formula	space group	case	functional	remark	result
monoclinic Ca7Si3Bi2As6Pd9	#8	-	ML-DFT (r2SCAN)	-	formation energy -0.87 eV/atom
Zr(0001) in contact with β-gallia-type Ga2O3(010)	-	-	ML-r2SCAN+rVV10 with HSE06 band edges	-	electron barrier 0.42 eV
OsW/a-HfO2	-	-	ML-DFT (r2SCAN)	a learned potential made the glass; this method failed a lab check	effective work function 4.10 eV
a-Lu22.1Al8.1Zr6.6In1.9O61.3	-	-	ML-DFT (r2SCAN)	a learned potential made the glass	static dielectric constant 15.5
Eu/InAlAs2(001) contact	-	-	ML-DFT (r2SCAN)	-	interface energy -3.04 J/m²
Y3Tl/a-Al2O3	-	-	ML-DFT (r2SCAN)	a learned potential made the glass	unrelaxed work of separation 3.30 J/m²
NbN/Si(001) contact, with Be segregation	-	-	ML-r2SCAN with HSE06 band edges	this method failed a lab check	electron barrier 0.60 eV
orthorhombic Pd6Ga5Ge	#65	-	ML-DFT (r2SCAN)	-	estimated band gap 0.00 eV
cubic PdS2(100)	#205	-	ML-DFT (r2SCAN)	-	adsorption energy of H by r2SCAN 0.16 eV
orthorhombic SmYbSe3	#63	-	ML-r2SCAN+rVV10	-	shear modulus 30.0 GPa
amorphous Pb45Ti41Bi14 oxide	-	-	ML-DFT (r2SCAN)	a learned potential made the glass	static dielectric constant 24.8
tetragonal BaEu2YPtAu3O8	#139	-	ML-DFT (r2SCAN)	-	estimated band gap 0.00 eV
trigonal GeTe2	#164	-	ML-optB88-vdW	-	estimated band gap 0.00 eV
orthorhombic Hf4VNbCe2N2	#51	-	ML-DFT (r2SCAN)	-	formation energy -0.75 eV/atom
Th2Cu2Si	I4/mmm	(101) surface	ML-DFT (r2SCAN)	-	work function 3.04 eV
trigonal SrZn2As2(0001) on top of trigonal CaZn2P2(0001)	-	-	ML-r2SCAN+rVV10 with HSE06 band edges	-	valence offset (film less substrate) 0.16 eV
C10H10Se2O4	P21/c	-	ML-r2SCAN+rVV10	-	shear modulus 6.9 GPa
tetragonal Ga2AsP(100) [zincblende (110)] on top of Ca2B2O5(100) (P2_1/c), lattice match 3	-	-	ML-r2SCAN+rVV10 with HSE06 band edges	-	valence offset (film less substrate) 3.25 eV
Fe2P-type Pd2Si(11-21)/monoclinic As2S3(010) Schottky contact	-	-	ML-r2SCAN+rVV10 with HSE06 band edges	this method failed a lab check	electron barrier 1.28 eV
MgAl2Se2S2	C2	Be on Al's site	an ML model of the study of a defect (r2SCAN+rVV10, against HSE06's band edges, with one trapped carrier's self-interaction removed)	further charges may be stable	defect's formation energy in mid-gap, under the growth that favours it 0.49 eV
monoclinic TiHfCo2Sb2	#6	-	ML-DFT (r2SCAN)	-	hole mass 1.33 m_e
bismuth-iron-carbon metallic glass (64 at.% Bi, 11 at.% Fe and 25 at.% C, ρ = 2.977 g/cm³)	-	-	ML-r2SCAN+rVV10	a learned potential made the glass	Young's modulus 91 GPa
monoclinic Na3Ca2USe6(101)	#12	from the bulk band edges	ML-r2SCAN+rVV10	-	ionization energy 4.99 eV
triclinic HgPuH2Cl8	#2	-	ML-hybrid DFT (HSE06)	-	estimated band gap 2.53 eV
Pd(111) in contact with Al-terminated Ti2AlN(0001)	-	-	ML-r2SCAN+rVV10	this method failed a lab check	work of separation 4.72 J/m²
monoclinic RbK3Au2Bi2(001)	#6	from the bulk band edges	ML-hybrid DFT (HSE06)	-	ionization energy 2.44 eV
CdAl4As4S	Cm	Cs on Cd's site	an ML model of the study of a defect (r2SCAN, against HSE06's band edges)	further charges may be stable	defect's formation energy in mid-gap, under the growth that favours it 2.81 eV
Ru(11-20)/1L PtSe2	-	-	ML-r2SCAN+rVV10	-	unrelaxed work of separation 3.88 J/m²
tetragonal TiGdOs2V2O2	#99	-	ML-DFT (r2SCAN)	-	estimated band gap 0.00 eV
cubic Li2CoF4	#227	-	ML-DFT (r2SCAN)	-	electronic permittivity by r2SCAN 2.26
Pt5Ga3/AlN(000-1) contact	-	-	ML-r2SCAN with HSE06 band edges	this method failed a lab check	electron barrier 2.98 eV
CaHfWP	P4mm	-	ML-DFT (r2SCAN)	-	shear modulus 52 GPa